Output of a DFT surrogate (not first-principles results)

ML-DFT-r2SCAN predicts that Mg₄Zn₂Ga₃Ge₉Sb₁₈ (space group P4/mmm) has a cohesive energy of the solid of 2.79 eV per atom.